Values estimated by a neural network for materials that may not exist (not calculations)

We ran ML-r2SCAN meta-GGA on a Rb$_2$CaPb$_2$UO$_9$(10$\bar{1}$0) slab (space group P$\bar{3}$m1, no. 164) and found that its ionization energy is 5.92 eV.
We ran ML-r²SCAN and r²SCAN+rVV10 on SrGeF$_4$ (space group P$\bar{1}$, no. 2) and found that its static dielectric constant is 9.2.
We ran ML-r²SCAN with HSE06 band edges on a vanadium dopant on a Bi site in half-Heusler HoPdBi (growth conditions most conducive to defect formation) (remark: further charges may be stable) and found that its E$_{form}$ (E$_F$ at midgap) is 1.78 eV.
When CaGd2O4 (space group Pnma) (at 300 K) is calculated with ML-r2SCAN meta-GGA, the κ$_L$ (isotopically pure) is 2.18 W/(m·K).
We ran ML-r2SCAN meta-GGA on a-Si$_{18.5}$Al$_{12.3}$Y$_{5.4}$O$_{63.7}$ (remark: a learned potential made the glass) and found that its energy of formation (E$_{form}$) is -3.11 eV atom⁻¹.
We ran ML-r2SCAN meta-GGA on Ca$_2$Te$_3$O$_8$ (space group C2/c, no. 15) and found that its r2SCAN-BTE orientationally averaged lattice thermal conductivity at room temperature in the isotopically pure limit is 1.63 W/(m·K).
We ran ML-HSE06 hybrid DFT on Mg on In's site in In3AlSb4 (space group P-43m) (remark: further charges may be stable) and found that its transition level ε(0/-1) measured from the VBM is 0.03 eV.
We ran ML-r2SCAN meta-GGA on a Si$_6$As$_8$Se$_3$(2$\bar{1}$$\bar{1}$3) slab (space group P31m, no. 157) and found that its surface formation energy is 0.52 J/m2.